Output of a DFT surrogate for known or invented materials (not calculations)

- Ni3Zn2Sb [P-3m1]: ML-rev-vdW-DF2 predicted bandgap 0.00 eV
- Cu2HgSiSe4 [Pmn21], Fe substituting for Cu: ML-DFT-HSE06 (remark: further charges may be stable) trap level E_t − E_v (+/0) 0.96 eV
- NaNb16B3O45 [I41/amd]: ML-DFT-r2SCAN predicted bandgap 2.28 eV
- GaTe monolayer contacted by TiS2: ML-r2SCAN+rVV10 with HSE06 band edges (remark: this method failed a lab check) E_c − E_F at the interface 1.81 eV
- YSn2TaN4 [I-42m]: ML-DFT-HSE06 predicted bandgap 0.92 eV
- calcium titanate (CaTiO3) [C2221]: ML-DFT-HSE06 high-frequency dielectric constant 4.83
- Pnnm CaCl2(010) on F-43m NbRuSb(110), fit 3: ML-r2SCAN+rVV10 (remark: this method failed a lab check) work of separation per unit area 0.79 J/m²
- Ti2Fe3Ge [P63/mmc], (21-30) surface plane: ML-r2SCAN+rVV10 E_vac − E_F 4.07 eV
- Li2Pt(IO3)6 [P3], Mg substituting for Li: ML-DFT-HSE06 (remark: further charges may be stable) trap level E_t − E_v (+/0) 2.34 eV
- CsCu4O8 [P63/mmc], (0001) surface: ML-DFT-r2SCAN E_vac − E_F 4.07 eV
- Cmm2 V2MoO8(010) on Fd-3m Bi2Sn2O7(110): ML-r2SCAN+rVV10 (remark: this method failed a lab check) work of separation per unit area 0.88 J/m²
- amorphous SiSrBON (28.7 at.% Si, 6.9 at.% Sr, 2.7 at.% B, 48.8 at.% O and 13 at.% N): an ML model of a learned potential mass per unit volume 2.87 g/cm³
- Gd6UO12 [Cmc21]: ML-DFT-r2SCAN static relative permittivity 16.4
- amorphous SiYON (30.4 at.% Si, 5.4 at.% Y, 55.3 at.% O and 9 at.% N): ML-DFT-r2SCAN (remark: a learned potential made the glass) predicted energy gap including band tails 3.93 eV
- amorphous As5Te60S35: ML-r2SCAN+rVV10 (remark: a learned potential made the glass) Young's modulus (Y) 17.4 GPa
- calcium sulfate (CaSO4) [P21/c]: ML-DFT-r2SCAN predicted bandgap 6.92 eV
- a-Sc2Zn2O5/GaN interface: ML-r2SCAN with hybrid band edges (remark: a learned potential made the glass; this method failed a lab check) band offset CBM(Sc2Zn2O5) − CBM(GaN) 0.70 eV
- Sm3RuO7 [I-4], vacancy-mediated Sm self-diffusion, ion charge: 3, path: the easiest: ML-r2SCAN on a learned potential's paths migration barrier 2.06 eV
- largely disordered Hf3Ni on amorphous ZrO2: ML-DFT-r2SCAN (remark: a learned potential made the glass) work of adhesion W_ad for rigid separation 4.64 J/m²
- P5N3 [P4/mmm], (100) surface plane: ML-DFT-r2SCAN surface energy 0.18 J/m²
- Al3Ta on amorphous Al2O3: ML-DFT-r2SCAN (remark: a learned potential made the glass) work of adhesion W_ad for rigid separation 1.57 J/m²
- EuGd2CuGe2O4 [P4/nmm]: ML-DFT-PBEsol room-temperature resistivity 41.7 micro-ohm cm
- Na3LiBe2F8 [P21/c], O substituting for F: ML-DFT-HSE06 (remark: further charges may be stable) trap level E_t − E_v (+/0) 1.77 eV
- Ba2CaAs2 [Ibam]: ML-r2SCAN and r2SCAN+rVV10 static relative permittivity 19.9
- Fm-3m BaF2(111) on top of Pn-3m Cu2O(111): ML-r2SCAN+rVV10 with HSE06 band edges band offset VBM(BaF2) − VBM(Cu2O) -4.54 eV
- hafnium tetrafluoride (HfF4) [P21/c]: ML-DFT-r2SCAN (remark: without LO-TO splitting) maximum zone-center phonon frequency (no LO-TO splitting) 651 cm-1
- GeCdCl4 [P2/m]: ML-r2SCAN+rVV10 m_h 1.62 mₑ
- NaTaO3/BaTiO3 on Ba0.5Sr0.5TiO3(001): an ML model of a dielectric-dependent hybrid + spin-orbit coupling (remark: this method failed a lab check) band offset CBM(BaTiO3) − CBM(NaTaO3) -0.51 eV
- HfSc4NiGe4Rh3 [F-43m]: ML-DFT-r2SCAN predicted bandgap 0.00 eV
- P4/nmm LaCuOSe(102)/R3m NiS(10-11) junction: ML-r2SCAN+rVV10 (remark: this method failed a lab check) work of separation per unit area 1.01 J/m²
- Ba3Sr5Y2Cu5O16 [P-1]: ML-DFT-r2SCAN mean κ_lat at 300 K with no phonon–isotope scattering (r2SCAN phonon BTE) 2.95 W/m-K
- Ca2ZnO2(SO4) [P-1]: ML-DFT-r2SCAN m_h 2.85 mₑ